amorphous Si68Sn32 oxide / ML-r²SCAN (remark: a learned potential made the glass) / static dielectric constant ε<sub>0</sub> 6.08
amorphous Co<sub>0.31</sub>S<sub>0.69</sub> (mass density 2.315 g cm⁻³) / ML-r²SCAN (remark: a learned potential made the glass) / static dielectric constant ε<sub>0</sub> 14.8
amorphous As56In26Mg18 oxide / ML-r²SCAN (remark: a learned potential made the glass) / static dielectric constant ε<sub>0</sub> 10.6
amorphous Ti78Hf15Pb7 oxide / ML-r²SCAN (remark: a learned potential made the glass) / static dielectric constant ε<sub>0</sub> 29.4
amorphous As<sub>0.02</sub>Se<sub>0.54</sub>S<sub>0.44</sub> / ML-r²SCAN (remark: a learned potential made the glass) / static dielectric constant ε<sub>0</sub> 6.31
amorphous Si<sub>0.65</sub>Mg<sub>0.17</sub>Zn<sub>0.12</sub>Hf<sub>0.06</sub>O<sub>1.71</sub> / ML-r²SCAN (remark: a learned potential made the glass) / static dielectric constant ε<sub>0</sub> 6.27
amorphous In<sub>0.42</sub>Sn<sub>0.29</sub>Zn<sub>0.29</sub>O<sub>1.5</sub> / ML-r²SCAN (remark: a learned potential made the glass) / static dielectric constant ε<sub>0</sub> 15.4
amorphous BSiAlO<sub>x</sub>N<sub>y</sub> (B:Si:Al = 36:35:29, O:N = 74:26) / ML-r²SCAN (remark: a learned potential made the glass) / static dielectric constant ε<sub>0</sub> 5.67